Surrogate-model predictions

1. carborundum [P6₃mc, no. 186], vacancy-mediated Au diffusion on the Si sublattice, 4H, charge state -1: surrogate r2SCAN meta-GGA migration barrier 4.03 eV
2. zinc monoselenide, vacancy-mediated Ti diffusion on the Zn sublattice, charge state -2: ML-estimated HSE06 hybrid DFT migration barrier 1.59 eV